SrMg3GeN4 in Cm / ML-r2SCAN / highest polar longitudinal frequency: 776 cm-1